# Values estimated by a neural network for possibly hypothetical materials (not simulated directly)

ML-DFT (r2SCAN) run on Mn3Lu/amorphous ZrO2 interface (remark: a learned potential made the glass) finished: unrelaxed work of separation = 3.74 J/m²
ML-DFT (r2SCAN) run on AlCd/amorphous ZrO2 interface (remark: a learned potential made the glass) finished: unrelaxed work of separation = 1.57 J/m²
ML-DFT (r2SCAN) run on V3W/amorphous SiO2 interface (remark: a learned potential made the glass) finished: unrelaxed work of separation = 2.49 J/m²
ML-DFT (r2SCAN) run on Mo3Ti on amorphous HfO2 (remark: a learned potential made the glass) finished: unrelaxed work of separation = 3.06 J/m²
ML-DFT (r2SCAN) run on CaLa/amorphous HfO2 interface, with 7 O/nm² at the interface (remark: a learned potential made the glass) finished: unrelaxed work of separation = 3.25 J/m²
ML-DFT (r2SCAN) run on crystalline Ir3Tc/amorphous HfO2 interface (remark: a learned potential made the glass) finished: unrelaxed work of separation = 1.74 J/m²
ML-DFT (r2SCAN) run on crystalline Si on amorphous Al2O3 with 4.5 O/nm² between them (remark: a learned potential made the glass) finished: unrelaxed work of separation = 2.36 J/m²
ML-DFT (r2SCAN) run on Hf3W/amorphous HfO2 interface (remark: a learned potential made the glass) finished: unrelaxed work of separation = 3.78 J/m²
ML-DFT (r2SCAN) run on Sb3Hf/amorphous HfO2 interface, with 4.5 O/nm² at the interface (remark: a learned potential made the glass) finished: unrelaxed work of separation = 3.04 J/m²
ML-DFT (r2SCAN) run on Ta3V/amorphous SiO2 interface (remark: a learned potential made the glass) finished: unrelaxed work of separation = 2.53 J/m²
ML-DFT (r2SCAN) run on Zr3Ni/amorphous Al2O3 interface, with 2 O/nm² at the interface (remark: a learned potential made the glass) finished: unrelaxed work of separation = 3.29 J/m²
ML-DFT (r2SCAN) run on IrZr on amorphous Al2O3 (remark: a learned potential made the glass) finished: unrelaxed work of separation = 2.96 J/m²